In0.5Ga0.5As0.5P0.5–In0.1875Al0.3125Ga0.5As0.8125Sb0.1875 heterointerface grown on In0.8125Al0.1875P(001); ML-HSE06 + spin-orbit coupling (remark: this method failed a lab check); conduction band offset (In0.1875Al0.3125Ga0.5As0.8125Sb0.1875 relative to In0.5Ga0.5As0.5P0.5) 0.24 eV
Ga0.1875Al0.8125N–Mg0.25Cd0.125Zn0.625O heterointerface grown on Al0.3125Ga0.6875N(0001); ML-HSE06 + spin-orbit coupling (remark: this method failed a lab check); conduction band offset (Mg0.25Cd0.125Zn0.625O relative to Al0.8125Ga0.1875N) -1.41 eV
InAs–AlSb0.25As0.75 heterointerface grown on Si0.875Sn0.125(110); ML-HSE06 + spin-orbit coupling (remark: this method failed a lab check); conduction band offset (AlAs0.75Sb0.25 relative to InAs) 0.55 eV
Ga0.625Al0.375As–ZnS0.25Se0.625Te0.125 heterointerface grown on GaP(001); ML-HSE06 + spin-orbit coupling (remark: this method failed a lab check); conduction band offset (ZnS0.25Se0.625Te0.125 relative to Al0.375Ga0.625As) -0.08 eV
ZnS0.375Se0.3125Te0.3125–Hg0.3125Zn0.6875S0.5Se0.5 heterointerface grown on GaAs(110); ML-HSE06 + spin-orbit coupling (remark: this method failed a lab check); conduction band offset (Hg0.3125Zn0.6875S0.5Se0.5 relative to ZnS0.375Se0.3125Te0.3125) -0.76 eV
Si0.65625Ge0.3125Sn0.03125–Si0.65625Ge0.21875Sn0.125 heterointerface grown on Si0.75Ge0.25(001); ML-HSE06 + spin-orbit coupling (remark: this method failed a lab check); conduction band offset (Si0.65625Ge0.21875Sn0.125 relative to Si0.65625Ge0.3125Sn0.03125) -0.05 eV
Al0.625In0.375As–In0.5625Al0.0625Ga0.375As heterointerface grown on InP(001); ML-HSE06 + spin-orbit coupling (remark: this method failed a lab check); conduction band offset (In0.5625Al0.0625Ga0.375As relative to In0.375Al0.625As) -0.67 eV
Al0.625In0.375Sb–In0.75Al0.0625Ga0.1875As heterointerface grown on InAs(001); ML-HSE06 + spin-orbit coupling (remark: this method failed a lab check); conduction band offset (In0.75Al0.0625Ga0.1875As relative to In0.375Al0.625Sb) -1.26 eV
In0.375Al0.375Ga0.25As0.8125P0.1875–Ga0.375In0.625As heterointerface grown on InP(001); ML-HSE06 + spin-orbit coupling (remark: this method failed a lab check); conduction band offset (In0.625Ga0.375As relative to In0.375Al0.375Ga0.25As0.8125P0.1875) -0.56 eV
MgSe–Cd0.1875Mg0.8125S0.25Se0.75 heterointerface grown on Zn0.125Cd0.875Se(001); ML-HSE06 + spin-orbit coupling (remark: this method failed a lab check); conduction band offset (Cd0.1875Mg0.8125S0.25Se0.75 relative to MgSe) -0.30 eV
Zn0.5Hg0.5Te–AlSb heterointerface grown on CdTe(001); ML-HSE06 + spin-orbit coupling (remark: this method failed a lab check); conduction band offset (AlSb relative to Hg0.5Zn0.5Te) 0.71 eV
Ge0.75B0.25–GaSb0.5625As0.4375 heterointerface grown on GaAs(001); ML-HSE06 + spin-orbit coupling (remark: this method failed a lab check); conduction band offset (GaAs0.4375Sb0.5625 relative to B0.25Ge0.75) 0.03 eV